Estimates, from a fitted model

ML-estimated bandgap [electronvolts]
Li₀.₇₅Cu₀.₂₅AlTe₂: 2.35
LiCd₀.₀₃Mg₀.₉₇Bi: 0.38
Bi₀.₅₆Sb₀.₄₄SeI: 1.39
ZnGa₅TeAs₅: 1.30
Ir0.96Rh0.04S2: 0.87
Ga₀.₂Sb₁.₈Se₀.₃: 0.47
Zn1.85Cd0.15GeTe2Se2: 1.39
Pb₃Sc₂Cu₂Te₂O₅: 1.32
MnC₂(SO)₂: 3.40
ZnAsTe3: 0.89
BaLi₂GeSe₁.₀₈Te₂.₉₂: 1.35
Sr3As0.94B1.06O2.76: 2.58
Ba7Ni3F20: 5.15
Nd5.9La0.1CoGe2S14: 1.87
Rb₁.₅₄Cu₀.₈Si₇.₂O₁₆: 3.78
Rb2S0.1O0.9 (Fm-3m): 2.15